Predictions of a model fitted to DFT.

formula; method; interface energy [J/m²]
Ta5Si3/Ga2AsP(001) interface; ML-r2SCAN; 1.29
YGa2/CdTe(001) interface; ML-r2SCAN; -0.01
WIr3/InAlAs2(001) interface; ML-r2SCAN; 1.30
ZrPt3/ZnO(000-1) interface; ML-r2SCAN; 0.36
Y3Ge5/CdSe(10-10) interface; ML-r2SCAN; -0.95
Be on CdSe(000-1); ML-r2SCAN; 1.28
ZrGa2/GaAs(001) interface; ML-r2SCAN; 0.69
Sc5Si3/InAlAs2(001) interface; ML-r2SCAN; -0.38
Ta2Si/AlN(000-1) interface; ML-r2SCAN; 2.78
PtTe on H-terminated diamond(001); ML-r2SCAN; 0.81
IrO2 on AlN(0001); ML-r2SCAN; -4.13
NbIr on ZnO(10-10); ML-r2SCAN; 0.60
ScRh/CdTe(110) interface; ML-r2SCAN; 0.41
Ni5Ga3/Ge(001) interface; ML-r2SCAN; 0.87
Y3Si5/AlGaSb2(001) interface; ML-r2SCAN; 0.27
Mo2C/InAlP2(001) interface; ML-r2SCAN; 1.27